Surrogate-model predictions

Compound  Space group  Case  Method  Remark  Result
CuAu-I ordered InGaAs2  -  Zn on Ga's site next to Zr on Ga's site, an ordered alloy  ML-HSE06  -  equilibrium binding energy at the conduction band's bottom 0.29 eV
diamond-cubic Ge  -  Zn occupying one Ge site adjacent to a single Be atom replacing Ge  ML-predicted HSE06  shallow levels aren't counted  -1/-2 level, VBM-referenced 0.12 eV
cuprite Cu2O  -  nearest-neighbour configuration of substitutional S on the O site and an extra Cr atom between lattice sites  ML-predicted HSE06  -  pair binding energy (S_O(0) + Cr_i(0) → S_O–Cr_i(0)) 0.03 eV
monoclinic Ga2O3  -  single Li atom replacing Ga with an extra N atom between lattice sites as its nearest neighbour  ML-estimated HSE06  shallow levels aren't counted  E(+1/0) − E_VBM 1.46 eV
zinc-blende ZnS  -  missing Zn atom beside a Hf_Zn substitution  ML-predicted HSE06  -  fixed-charge binding energy for Hf_Zn(+2) + v_Zn(-2) → Hf_Zn–v_Zn(0) 1.9 eV
W  -  Re on the W site paired with a W vacancy, bcc  surrogate r2SCAN  -  activation energy for migration 2 eV
4H-SiC  -  P_Si-V_Si complex  ML-HSE06  shallow levels aren't counted  location of ε(-1/-2) above the valence band edge 2.32 eV
zinc-blende GaAs  -  +3 state of F_As–V_As pair  surrogate r2SCAN  -  migration barrier 2.22 eV
anatase TiO2  -  vacant Ti site next to a Ni interstitial  ML-estimated HSE06  shallow levels aren't counted  transition level above valence band (+2/-2) 1.62 eV
GaN  P63mc  interstitial oxygen diffusion, wurtzite, charge -2  ML-HSE06  -  migration barrier 1.73 eV
zincblende AlAs  F-43m, #216  vanadium hopping between interstitial positions, q=+3  estimated hybrid DFT (HSE06)  -  migration barrier 1.57 eV
cubic diamond (C)  -  first-neighbour pair formed by Si occupying one C site and N occupying one C site  estimated HSE06  shallow levels aren't counted  position of the 0/-1 level above the VBM 4.3 eV
monoclinic HfO2  -  Te on the O sublattice and substitutional Ta on the Hf site side by side  surrogate HSE06  -  energy lowering upon pairing, Ta_Hf(+1) + Te_O(0) → Ta_Hf–Te_O(+1) 0.4 eV
wurtzite AlN  -  gallium replacing an aluminum atom next to phosphorus on the aluminum site  estimated HSE06  -  binding energy with pair and constituents neutral 0.12 eV
ZrO2  P21/c  Ca_Zr bound to a nearest-neighbour Zr vacancy in the -6 charge state, monoclinic  ML-predicted r2SCAN  -  energy barrier for diffusion (excluding formation) 2.47 eV
InGaZnO4  P2/m  N atom at an interstitial site beside Y in place of one Ga atom, an ordered alloy  ML-estimated HSE06  -  binding energy (positive if they attract) (Y_Ga(0) + N_i(+3) → Y_Ga–N_i(+3)) 0.1 eV